Bi1 Mg1 O4 Sm1 (I4/mmm)
functional: ML-DFT-HSE06
electronic polarisability: 13 Å³ per formula unit

Cs2 I6 O18 Zr1 (R-3)
functional: ML-DFT-HSE06
electronic polarisability: 51 Å³ per formula unit